ML-r2SCAN+rVV10 predicts that the (011) surface of Ce3V2SiBr12 (space group P1) has an ionisation energy of 5.13 eV.
ML-r2SCAN gives the (110) Al1 La1 Li2 Se4 surface (space group I-42m, no. 121) an ionisation energy of 5.34 eV.
ML-r2SCAN+rVV10 gives the (310) Ca2 Sb2 Zn1 surface (space group Cmc21, no. 36) an ionisation energy of 3.77 eV.
ML-r2SCAN+rVV10 gives the (11-1) Ge1 S6 Si2 surface (space group C2/c, no. 15) an ionisation energy of 6.31 eV.
ML-r2SCAN predicts that the (11-26) Al1 O5 Rh1 Zr1 surface (space group R3m, no. 160) has an ionisation energy of 5.17 eV.
ML-r2SCAN+rVV10 predicts that the (01-1) C20H30N2O6P2 surface (space group P-1, no. 2) has an ionisation energy of 5.50 eV.
ML-r2SCAN+rVV10 gives the (100) surface of AgSnSbSe3 (space group P21/m) an ionisation energy of 4.80 eV.
ML-r2SCAN+rVV10 gives the (110) Al3 As1 Se3 surface (space group Pmn21, no. 31) an ionisation energy of 6.00 eV.
ML-r2SCAN+U gives the (001) Cu1 Mg1 O12 V4 surface (space group Immm, no. 71) an ionisation energy of 8.04 eV.
ML-r2SCAN+rVV10 predicts that the (001) ordered Hg0.25Cd0.75Se surface (space group I-42m, no. 121) has an ionisation energy of 5.79 eV.
ML-r2SCAN+rVV10 gives the (10-1) O8 P2 Sn1 Ti1 surface (space group P21/m, no. 11) an ionisation energy of 6.98 eV.
ML-r2SCAN gives the (010) Ba1 Hf3 O9 Sr2 surface (space group P-1, no. 2) an ionisation energy of 4.84 eV.
ML-r2SCAN+U gives the (001) O8 Sn3 Zr1 surface (space group P2/m, no. 10) an ionisation energy of 7.68 eV.
ML-r2SCAN predicts that the (110) La3 O12 Sc5 surface (space group P42, no. 77) has an ionisation energy of 5.13 eV.
ML-r2SCAN+rVV10 gives the (100) Al6 B2 N18 Si3 Zn9 surface (space group Pc, no. 7) an ionisation energy of 5.37 eV.
ML-r2SCAN predicts that the (100) As2 O8 Sn3 surface (space group P21/c, no. 14) has an ionisation energy of 6.06 eV.
ML-r2SCAN predicts that the (210) Al2 O11 W3 surface (space group Pnma, no. 62) has an ionisation energy of 5.63 eV.
ML-r2SCAN predicts that a (001) slab of scandium disilicate (Sc2Si2O7) (space group P21/m, no. 11) has an ionisation energy of 7.78 eV.
ML-r2SCAN predicts that the (011) Ba8 O48 Pb1 Sr8 Ti15 surface (space group Imm2, no. 44) has an ionisation energy of 5.59 eV.
ML-r2SCAN+rVV10 gives the (0001) surface of SrAl2As2O7 (space group R32) an ionisation energy of 4.90 eV.
ML-r2SCAN+rVV10 gives the (01-12) Ca1 Cs2 O6 P2 surface (space group R-3m, no. 166) an ionisation energy of 4.46 eV.
ML-r2SCAN+rVV10 gives the (0001) ordered K0.5Na0.5CdP surface (space group P-3m1, no. 164) an ionisation energy of 1.82 eV.
ML-r2SCAN+U+rVV10 gives the (001) Mn1 O5 P2 surface (space group Cmcm, no. 63) an ionisation energy of 6.06 eV.
ML-r2SCAN+rVV10 predicts that the (110) F12 Ni1 P4 surface (space group Fm-3c, no. 226) has an ionisation energy of 6.91 eV.
ML-r2SCAN gives the (103) surface of YFeS3 (space group Pnma) an ionisation energy of 5.83 eV.
ML-r2SCAN predicts that the (100) N6 S2 Se1 Zr6 surface (space group C2/c, no. 15) has an ionisation energy of 6.24 eV.
ML-r2SCAN predicts that the (031) ordered Ga0.2Al0.8P surface (space group Imm2, no. 44) has an ionisation energy of 5.89 eV.
ML-r2SCAN gives the (001) Al3 Ge1 Li1 Sb2 surface (space group Imm2, no. 44) an ionisation energy of 3.94 eV.
ML-r2SCAN predicts that the (211) As3 N1 O13 Sc6 surface (space group I212121, no. 24) has an ionisation energy of 5.21 eV.
ML-r2SCAN+U predicts that the (10-12) Na2 O7 Si2 Zn2 surface (space group P63/mcm, no. 193) has an ionisation energy of 5.78 eV.
ML-r2SCAN+rVV10 predicts that the (010) Ca1 O3 Zn2 surface (space group Imm2, no. 44) has an ionisation energy of 5.14 eV.
ML-r2SCAN gives the (010) ordered Cd0.5Mg0.5SiAs2 surface (space group Pc, no. 7) an ionisation energy of 5.40 eV.